Neural-network predictions.

YAsS4 (P-1) by ML-r2SCAN+rVV10 (remark: without LO-TO splitting) => highest optical phonon frequency at Γ 456 1/cm
Ge3Sb2S3 (R-3) by ML-r2SCAN meta-GGA (remark: without LO-TO splitting) => highest optical phonon frequency at Γ 347 1/cm